A fitted model's guesses for materials that may not exist (not simulated directly).

[ML-r2SCAN+U] Mg11Ga3Fe5O22 [Cc], at a temperature of 300 K: phonon thermal conductivity of the isotopically pure crystal = 9.9 W/(m K)
[ML-HSE06] melt-quenched amorphous Ga23Ge38Se39 (at.%) (remark: a learned potential made the glass): estimated electronic gap not counting tail states = 1.88 eV
[ML-r2SCAN] Ca3In5Pb2O20 [P4_1] (remark: without LO-TO splitting): highest-frequency Γ mode without LO–TO splitting = 887 cm-1
[an ML model of the study of adsorption in HSE06+D4 (starting from r2SCAN's structures)] Mg5Cu5Ir3Pd2 [Pmn2_1], (011) slab: energy of adsorption of hydrogen from D4-corrected HSE06 = -0.94 eV